The following values are all machine-learning estimates of the named functional's results, rather than calculations or measurements. Some random noise has been added.

With exchange and correlation described by surrogate r2SCAN, the segregation energy (negative when the best interface site is more stable than a site inside the semiconductor) for the Zr5Ge3/Si(111) heterointerface hosting one Se atom in place of a host Si atom (remark: an idealized interface) is about -2.2 eV.
With exchange and correlation described by surrogate r2SCAN, the segregation energy (dopant energy at the best interface site minus that inside the semiconductor) for the NbIr/Si(110) interface with substitutional Ge on the Si site (remark: an idealized interface) is 0.0 eV.
Note that the surrogate r2SCAN segregation energy for a single Au interstitial at the buried interface of NiGa-covered Ge(001) (remark: an idealized interface) is about -2.5 eV.
If surrogate r2SCAN is used for an extra Hf atom between lattice sites at the CuAl (relaxed from COD 9017528)/Si(001) interface (remark: an idealized interface), the resulting segregation energy is -2.8 eV.
For an extra Cu atom between lattice sites at the interface that Si(111) forms with LaOs2 (remark: an idealized interface), the segregation energy per dopant atom at the surrogate r2SCAN level of theory is -1.2 eV.
For the Fe interstitial at the HfGe/SiGe(001) interface (remark: an idealized interface), the segregation energy per atom (most stable interface position minus a position inside the semiconductor) expected from surrogate r2SCAN is -2.5 eV.
Note on the BaSi (relaxed from COD 2311051)/Si(001) interface with one B atom in place of a host Si atom (remark: an idealized interface): interface segregation energy (lowest-energy interface site minus semiconductor bulk site) with surrogate r2SCAN is -0.26 eV.
As for the Sn-on-Si substitution sitting between the Ti5Sn3 film and the Si(001) surface (remark: an idealized interface), the segregation energy (negative when the best interface site is more stable than a site inside the semiconductor) with surrogate r2SCAN comes out at -0.89 eV.
In the case of Au at an interstitial site at the SiGe(001) face beneath a layer of Tl (remark: an idealized interface), the dopant segregation energy (positive if the dopant prefers the semiconductor interior to every interface site) from surrogate r2SCAN is about -3.1 eV.
The surrogate r2SCAN data give the segregation energy (dopant energy at the best interface site minus that inside the semiconductor) for P at a site normally held by Si in the interfacial region of Hf5Ga3/Si(001) (remark: an idealized interface) as about -1.5 eV.
[surrogate r2SCAN] The solute segregation energy (energy with the dopant at its preferred interface site less that with it in the semiconductor) for the Te-on-Ge substitution where PdIn (CsCl type) meets Ge(001) (remark: an idealized interface) is -2.2 eV.
According to surrogate r2SCAN, the best-site segregation energy for one Se atom in place of a host Si atom sitting between the amorphous Ta0.7Ga0.3O2.2 film and the Si(001) surface (remark: an idealized interface; a learned potential made the glass) equals -0.8 eV.
The surrogate r2SCAN bulk-to-interface segregation energy for interstitial W at the Zr5Si3/Si(111) interface (remark: an idealized interface) is -3.42 eV.
The surrogate r2SCAN prediction for the segregation energy (final minus initial energy as the dopant leaves the semiconductor interior for the best interface site) of the S interstitial sitting between the NbGe2 film and the Si(111) surface (remark: an idealized interface) is -2.4 eV.
Q: What is the surrogate r2SCAN interface segregation energy for an extra Cu atom between lattice sites where NbS (relaxed from COD 1539266) meets Si(001) (remark: an idealized interface)? A: -1.17 eV.
